Machine-learning estimates, not calculations

formula & space group & system & functional & remark & result \\
\hline
cubic InP & F-43m & Be on the In sublattice adjacent to a single B atom replacing In & surrogate HSE06 & - & pair binding energy for a Fermi level at the valence band's top -0.03 eV \\
Si2N2O & - & interstitial Cu atom in the +2 charge state, orthorhombic & ML-HSE06 & - & long-range migration barrier 0.43 eV \\
ZnTe & F-43m & As migration by the interstitial mechanism, zinc-blende, charge -1 & ML-predicted r2SCAN & - & long-range migration barrier 0.58 eV \\
hexagonal La2O3 & - & complex of a N_O substitution and substitutional N on the O sublattice & estimated HSE06 & shallow levels aren't counted & transition level above valence band (+2/+1) 2.54 eV \\
wurtzite ZnO & P63mc & complex of aluminum on the zinc site and arsenic substituting for oxygen & ML-estimated HSE06 & shallow levels aren't counted & +2/+1 transition level relative to the CBM (downward) 2.18 eV \\
C & Fd-3m & Au on C's site next to Sc on C's site & surrogate HSE06 & - & pair binding energy for a Fermi level at the valence band's top 4.91 eV \\
beta-SiC & - & interstitial Co atom next to O occupying one Si site & ML-predicted HSE06 & shallow levels aren't counted & +1/0 ionization level above the VBM 2.14 eV \\
bixbyite In2O3 & Ia-3 & La on In's site next to N on O's site & estimated HSE06 & - & binding energy, neutral complex from neutral partners -0.16 eV \\
Al2O3 & - & C interstitial, q = +2, θ-phase & surrogate r2SCAN & - & migration barrier 1.12 eV \\
rutile GeO2 & P42/mnm & 1NN complex of one F atom in place of a host O atom with a single Fe interstitial & ML-predicted HSE06 & shallow levels aren't counted & transition level above valence band (+3/+2) 1.63 eV \\
wurtzite GaN & P63mc & extra Na atom between lattice sites next to the Sr-on-Ga substitution & ML-HSE06 & - & binding energy evaluated at the conduction band's bottom 0.65 eV \\
rock-salt MgO & - & one Ga atom in place of a host Mg atom as a nearest neighbour of Re on the Mg sublattice & ML-predicted HSE06 & - & binding energy of the neutral pair 0.85 eV \\
zinc-blende GaAs & - & 1NN complex of a single K atom replacing Ga with a vacancy left by a missing As atom & surrogate HSE06 & - & fixed-charge binding energy for K_Ga(0) + v_As(+1) → K_Ga–v_As(+1) 2.38 eV \\
rhombohedral perovskite LaAlO3 & - & Si_Al-Y_Al complex & ML-estimated HSE06 & - & binding energy of the neutral pair 0.14 eV \\
BAs & F-43m & mobile interstitial Si in the -1 charge state, zinc-blende & surrogate HSE06 & - & kinetic barrier to long-range diffusion 1.29 eV \\
Hf0.5Zr0.5O2 in hafnia's polar orthorhombic form, with Hf and Zr in alternate (001) planes & - & barium replacing a zirconium atom paired with a lithium interstitial & ML-HSE06 & shallow levels aren't counted & thermodynamic charge transition level (+2/+1) from the valence band 0.61 eV \\
monoclinic ZrO2 & P21/c & first-neighbour pair formed by Y occupying one Zr site and an extra Co atom between lattice sites & ML-HSE06 & - & binding energy (positive if they attract) (Y_Zr(-1) + Co_i(+2) → Y_Zr–Co_i(+1)) 0.59 eV \\
wurtzite AlN & - & 1NN complex of the Ti-on-Al substitution with Sn substituting for Al & estimated HSE06 & - & neutral-state association energy 0.66 eV \\
beta-Ga2O3 & C2/m & W on Ga's site next to Zn on Ga's site & ML-predicted HSE06 & - & energy released by the reaction W_Ga(+1) + Zn_Ga(-1) → W_Ga–Zn_Ga(0) 0.49 eV \\
monoclinic HfO2 & - & complex of a single N interstitial and one La atom in place of a host Hf atom at nearest-neighbour separation & ML-estimated HSE06 & - & fixed-charge binding energy for La_Hf(-1) + N_i(-3) → La_Hf–N_i(-4) -0.17 eV \\
Y3Al5O12 & Ia-3d & interstitial Ge atom, q = +2, garnet & estimated r2SCAN & - & migration enthalpy 0.99 eV \\
cuprite Cu2O & - & carbon at an oxygen site next to nitrogen in place of one oxygen atom & ML-HSE06 & shallow levels aren't counted & ε(-1/-2) above the valence band maximum 1.57 eV \\
zinc-blende GaSb & - & Cl on the Sb sublattice paired with the Se-on-Sb substitution at nearest-neighbour distance & estimated HSE06 & shallow levels aren't counted & ε(+3/+2) above the valence band maximum 0.11 eV \\
litharge-type SnO & - & Cu_Sn-Sn_O pair & surrogate HSE06 & shallow levels aren't counted & (+5/+3) level measured from the valence band maximum 0.03 eV \\